{"compound": "PuMoI4", "space_group": "C2/m", "method": "ML-r2SCAN+rVV10", "me* [mₑ]": 8}
{"compound": "PaHS2", "space_group": "No. 160", "method": "ML-r2SCAN+rVV10", "me* [mₑ]": 5}
{"compound": "CsDyS4", "space_group": "No. 187", "method": "ML-r2SCAN+rVV10", "me* [mₑ]": 0.6}
{"compound": "InBiSiO5", "space_group": "No. 4", "method": "ML-DFT (r2SCAN)", "me* [mₑ]": 1.1}